Predictions of a model fitted to DFT for materials that may not exist (not simulated directly):

Formula; Symmetry; Case; Theory; Remark; Result
ErBaHg2; Fm-3m; (331) surface; ML-LDA; -; E_vac − EF 3.04 eV
Mg7AlV8O16; P-1; -; ML-HSE06; -; predicted band gap Eg 1.92 eV
CuP10; P-1; S on P's site; ML-r2SCAN+rVV10 with HSE06 band edges; further charges may be stable; (+/0) thermodynamic transition level above the valence band edge 1.30 eV
KBa7Cu4(AsO4)7(SO4); Pm, monoclinic; -; ML-r2SCAN+U; -; predicted band gap Eg 1.93 eV
Rb3HfH5S; Cm, monoclinic; -; ML-GW (G₀W₀@r2SCAN); -; predicted band gap Eg 5.16 eV
amorphous Ti46Si29Sc25 oxynitride with 34% N; -; -; an ML model of a learned potential; -; mass per unit volume 3.81 g/cm3
TiAl4 intermetallic; P312, trigonal; -; ML-r2SCAN; -; bulk modulus 105 GPa
Fe(110) on LiAlO2(100) (γ-LiAlO2 structure); -; -; ML-r2SCAN+rVV10 with HSE06 band edges; -; n-type SBH 2.34 eV
NiCa gate on amorphous Al2O3; -; -; ML-r2SCAN; a learned potential made the glass; unrelaxed work of adhesion 2.14 J/m2
Sn0.75Zr0.14In0.11O1.945 glass; -; -; ML-r2SCAN; a learned potential made the glass; zero-frequency dielectric constant 15.6
P4/mmm TiAlN2(001) [rock salt (100)] contact to Fm-3m SrSe(100); -; -; ML-r2SCAN+rVV10 with HSE06 band edges; this method failed a lab check; n-type SBH 0.06 eV
OsV2N6H6; P63/mcm, hexagonal; neutral nitrogen-site vacancy, N-rich chemical potentials; ML-r2SCAN+rVV10; -; formation energy 1.82 eV
cadmium gallium tin arsenide Cd2GaSnAs; P21/m, monoclinic; (001) face; ML-r2SCAN+rVV10; -; γ_surf 0.59 J/m2
Fm-3m MgO(100)/Fm-3m CoO(100) heterostructure; -; -; ML-r2SCAN+rVV10 with HSE06 band edges; -; Ev(MgO) - Ev(CoO) -1.89 eV
palladium scandium silicide Pd5ScSi; P4/mmm, tetragonal; (001) face; ML-RPBE; -; RPBE-calculated adsorption energy E_ads for CO -1.06 eV
monolayer PtS2/ZrN(100) interface; -; -; ML-r2SCAN+rVV10 with HSE06 band edges; this method failed a lab check; n-type SBH 0.90 eV
Au12IrPt3; P-1; -; ML-r2SCAN; -; plasma energy ħω_p 5.03 eV
Al0.625Ga0.375As0.125Sb0.875/Al0.5Ga0.5Sb on GaSb(110); -; -; ML-HSE06+SOC; this method failed a lab check; Ec(Al0.5Ga0.5Sb) - Ec(Al0.625Ga0.375As0.125Sb0.875) -0.02 eV
Cd2SeTe(001) with a ZrCu5 overlayer; -; -; ML-r2SCAN; -; interfacial energy 0.30 J/m2
La0.36Ta0.33Si0.27Al0.04O1.965 glass; -; -; ML-HSE06; a learned potential made the glass; predicted band gap including tail states 5.24 eV
P4/mbm RbAlF4(001) on R-3m As2Te2Se(0001); -; -; ML-r2SCAN+rVV10 with HSE06 band edges; -; Ev(RbAlF4) - Ev(As2Te2Se) -3.06 eV
Ba4Sr9Ca3Zn32 intermetallic; R3m, rhombohedral; -; ML-r2SCAN; -; ΔHf -0.22 eV per atom
MgScAlHfO6; R3; -; ML-r2SCAN; -; ε(0) 15.4
MgZnGa4Sn2As8; I-42m, tetragonal; -; ML-r2SCAN+rVV10; -; hole mass 0.42 m₀